Surrogate-model predictions (not calculations):

crystal	method	electron barrier [eV]
Hf(0001) on a Si3N4(0001) (β-silicon nitride type) substrate	ML-r2SCAN+rVV10 with HSE06 band edges	3.3
Mo(110) on a lithium niobate-type LiNbO3(11−20) substrate	ML-r2SCAN+rVV10 with HSE06 band edges	0.9
Sb(0001) on a scheelite-type HfGeO4(001) substrate	ML-r2SCAN+rVV10 with HSE06 band edges	1.9
TiN(001) on a HfO2(101) (tetragonal zirconia type) substrate	ML-r2SCAN+rVV10 with HSE06 band edges	1.6
Na(110) on an Al-terminated γ-LiAlO2-type LiAlO2(101) substrate	ML-r2SCAN+rVV10 with HSE06 band edges	1.9
Zn(0001) on a rock salt-type KCl(110) substrate	ML-r2SCAN+rVV10 with HSE06 band edges	2.8
Fe(110) on a berlinite-type GaPO4(01−12) substrate	ML-r2SCAN+rVV10 with HSE06 band edges	2.6
Ag(111) on a Si-terminated X1 oxyorthosilicate-type La2SiO5(010) substrate	ML-r2SCAN+rVV10 with HSE06 band edges	2.4
Au(111) on MgGa2O4(001) (spinel structure)	ML-r2SCAN+rVV10 with HSE06 band edges	2.3
CuZn(110) on a X2 oxyorthosilicate-type Y2SiO5(001) substrate	ML-r2SCAN+rVV10 with HSE06 band edges	3.2
Fe(110) on BaWO4(101) (scheelite structure)	ML-r2SCAN+rVV10 with HSE06 band edges	1.8
Os(0001) on a wurtzite-type BeO(10−10) substrate	ML-r2SCAN+rVV10 with HSE06 band edges	5.6
Ir(111) on NaTaO3(010) (orthorhombic perovskite structure)	ML-r2SCAN+rVV10 with HSE06 band edges	1.0
CuZn(110) on MgF2(100) (rutile structure)	ML-r2SCAN+rVV10 with HSE06 band edges	2.7
Ca(111) on Si3N4(10−10) (β-silicon nitride structure)	ML-r2SCAN+rVV10 with HSE06 band edges	3.1
Al(111) on a zircon-type ZrSiO4(101) substrate	ML-r2SCAN+rVV10 with HSE06 band edges	1.9
Pb(001) on Zr-ended CaZrO3(010) (orthorhombic perovskite structure)	ML-r2SCAN+rVV10 with HSE06 band edges	2.2
Ti(0001) on an orthorhombic perovskite-type LaGaO3(100) substrate	ML-r2SCAN+rVV10 with HSE06 band edges	1.3
Au(111) on a wurtzite-type BeO(11−20) substrate	ML-r2SCAN+rVV10 with HSE06 band edges	5.7
Ir(111) on a wurtzite-type GaN(11−20) substrate	ML-r2SCAN+rVV10 with HSE06 band edges	1.5
Sb(0001) on a zircon-type ZrSiO4(101) substrate	ML-r2SCAN+rVV10 with HSE06 band edges	3.8
Ru(0001) on a SiO2(0001) (quartz type) substrate	ML-r2SCAN+rVV10 with HSE06 band edges	2.7
Os(0001) on a scheelite-type CaMoO4(112) substrate	ML-r2SCAN+rVV10 with HSE06 band edges	0.9
Pt3Sn(111) on an orthorhombic perovskite-type LaGaO3(010) substrate	ML-r2SCAN+rVV10 with HSE06 band edges	3.3